Estimates, from a fitted model

Each compound, then its ML-estimated bandgap [eV]
Lu0.97Ho0.03FeO3 (lutetium holmium iron oxide): 1.99
YP2Al2As: 1.34
N2AgAs: 2.35
Li0.9Mg0.05Ta0.8Nb0.2O3: 4.12
K2Fe3S2: 0.84
NaGeAsS: 2.02
Ba6.79Pb0.21B3O9F5: 4.60
P0.03As0.97: 0.69
Ca3Mn2Co4O13 (calcium manganese cobalt oxide): 1.14
InP0.94Sb0.06 (F-43m): 1.22
Cs2Sn0.95In0.05I5.91 (cesium tin indium iodide) (Fm-3m): 1.23
In4.75Te8Sn0.25Cu: 0.79
Mn2Si0.9Ge0.1S3Se: 2.63
Na3.92K0.08SnSe4 (sodium potassium tin selenide): 2.19
CuAl0.9Sb0.1Se2: 2.27
NaYInF6 (sodium yttrium indium fluoride) (P-31c): 6.36